trigonal Ge2Sb2Te5(0001) on tetragonal CuInSe2(103) was studied in ML-r2SCAN+rVV10 (remark: this method failed a lab check), where its ideal work of separation (W_sep) equals 0.32 J/m².
Within ML-r2SCAN, BaPd3(100) surface [Pm-3m] is found to have a WF of 3.57 eV.